Al2 Ga1 P3 (Cmc21); ML-r²SCAN; highest long-wavelength LO phonon frequency ω_LO: 485 cm-1
KBiTe2 (R-3m); ML-r2SCAN+rVV10; highest long-wavelength LO phonon frequency ω_LO: 155 cm-1
C4H14Br4N2Pb (P-1); ML-r2SCAN+rVV10; highest long-wavelength LO phonon frequency ω_LO: 3282 cm-1
Ce1 K1 Se2 (R-3m); ML-r2SCAN+rVV10; highest long-wavelength LO phonon frequency ω_LO: 201 cm-1
CdV2O6 (Pmn21); ML-r2SCAN+U; highest long-wavelength LO phonon frequency ω_LO: 1003 cm-1
Ba2 Cu1 F6 (Cmce); ML-r²SCAN; highest long-wavelength LO phonon frequency ω_LO: 539 cm-1
F6 Hf1 Na2 (P-31m); ML-r²SCAN; highest long-wavelength LO phonon frequency ω_LO: 582 cm-1
CsMnAs (P4/nmm); ML-r2SCAN+rVV10; highest long-wavelength LO phonon frequency ω_LO: 226 cm-1
F1 K2 O3 P1 (Pnma); ML-r²SCAN; highest long-wavelength LO phonon frequency ω_LO: 1228 cm-1
Be1 Cr1 Er3 S7 (Cmm2); ML-r²SCAN; highest long-wavelength LO phonon frequency ω_LO: 569 cm-1
Co1 F4 Rb2 (I4/mmm); ML-r2SCAN+U; highest long-wavelength LO phonon frequency ω_LO: 448 cm-1
C2 K1 Nd1 O6 (Pmn21); ML-r²SCAN; highest long-wavelength LO phonon frequency ω_LO: 1645 cm-1
Ca1 O2 Zn1 (P3121); ML-r²SCAN; highest long-wavelength LO phonon frequency ω_LO: 654 cm-1
Ga1 La2 O9 Sc3 (Pna21); ML-r²SCAN; highest long-wavelength LO phonon frequency ω_LO: 738 cm-1
Ca1 Ge2 O6 Zn1 (R-3m); ML-r2SCAN+U; highest long-wavelength LO phonon frequency ω_LO: 836 cm-1
ordered Mg0.5Zn0.5Se (R-3m); ML-r²SCAN; highest long-wavelength LO phonon frequency ω_LO: 300 cm-1
F24 Fe1 Pd3 Sr8 (Ccce); ML-r²SCAN; highest long-wavelength LO phonon frequency ω_LO: 526 cm-1
Cs2GdF5 (Pnma); ML-r²SCAN; highest long-wavelength LO phonon frequency ω_LO: 437 cm-1
Ca1 Ge2 Nb1 O7 (C2); ML-r²SCAN; highest long-wavelength LO phonon frequency ω_LO: 907 cm-1
H3 N3 Na1 O6 P3 Ra1 (C2/m); ML-r²SCAN; highest long-wavelength LO phonon frequency ω_LO: 3543 cm-1
Ba2 F6 Pd1 (Cmce); ML-r²SCAN; highest long-wavelength LO phonon frequency ω_LO: 544 cm-1
Mo1 N3 Sr1 (P1); ML-r²SCAN; highest long-wavelength LO phonon frequency ω_LO: 968 cm-1
Ca3 O5 Ti1 (P21/m); ML-r²SCAN; highest long-wavelength LO phonon frequency ω_LO: 830 cm-1
Br6 C2 Ni1 O6 (R32); ML-r2SCAN+U+rVV10; highest long-wavelength LO phonon frequency ω_LO: 1536 cm-1
As3 Bi3 Mo4 Te8 (P3); ML-r2SCAN+rVV10; highest long-wavelength LO phonon frequency ω_LO: 291 cm-1
RbMg(CO3)F (P-62m); ML-r²SCAN; highest long-wavelength LO phonon frequency ω_LO: 1562 cm-1
Cs2 Ge2 O7 Zr1 (C2/c); ML-r²SCAN; highest long-wavelength LO phonon frequency ω_LO: 894 cm-1
Ba1 F6 Ge2 (C2/c); ML-r²SCAN; highest long-wavelength LO phonon frequency ω_LO: 582 cm-1
Ac1 H1 Se1 (P63/mmc); ML-r²SCAN; highest long-wavelength LO phonon frequency ω_LO: 1129 cm-1
Cs2 Ge2 S5 (C2/c); ML-r2SCAN+rVV10; highest long-wavelength LO phonon frequency ω_LO: 464 cm-1
Eu1 F4 K2 (I4/mmm); ML-r2SCAN+U; highest long-wavelength LO phonon frequency ω_LO: 399 cm-1
Cu1 La1 O2 (P21/c); ML-r2SCAN+rVV10; highest long-wavelength LO phonon frequency ω_LO: 621 cm-1